Read every value below as a machine-learned estimate of what the stated method would give, not as a calculation or measurement. Some random noise has been added.

Going by surrogate r2SCAN, the dopant segregation energy for Be on the Ge sublattice at the interface of Nb (bcc) on Ge(111) (remark: an idealized interface) should be -0.6 eV.
With surrogate r2SCAN, the minimum segregation energy (interface minus semiconductor interior, at the most favourable site) for the Pd_i defect located at the Ge(111)/Y3Si5 (AlB2 type with ordered vacancies) boundary (remark: an idealized interface) is -3.5 eV.
The surrogate r2SCAN prediction for the energy of segregation (dopant at the optimal interface site minus dopant in the semiconductor) of Ga substituting for Si at the interface of Si(001) with an overlayer of Sn (remark: an idealized interface) is -0.78 eV.
For one Hf atom in an interstitial position at the buried interface of ErAu-covered SiGe(110) (remark: an idealized interface), surrogate r2SCAN gives the interfacial segregation energy as -2.6 eV.
